compound & symmetry & system & method & remark & result \\
\hline
BaPd2S3 & P41212 & interstitial Li, in the growth that favours it most & ML-r2SCAN with HSE06 band edges & further charges may be stable & formation energy ΔE$_{f}$ with the Fermi level at the center of the bandgap 0.9 eV \\
amorphous Ge33S44Te23 & - & - & ML-r2SCAN+rVV10 & a learned potential made the glass & Young's modulus of elasticity 20 GPa \\
Sb(0001) on MgGa2O4(001) (spinel structure) & - & - & ML-r2SCAN+rVV10 with HSE06 band edges & - & n-SBH 1.9 eV \\
AuGa–F-terminated diamond(111) interface & - & - & ML-r2SCAN with HSE06 band edges & this method failed a lab check & n-SBH 0.8 eV \\